Machine-learning estimates, not calculations

Task: estimate the ML-predicted hybrid DFT (HSE06) result for an Y dopant on an Al site paired with an interstitial Cr atom in corundum (Al2O3) (remark: shallow levels aren't counted).
Answer: charge-state transition level (2+/+) referenced to the VBM 3.48 eV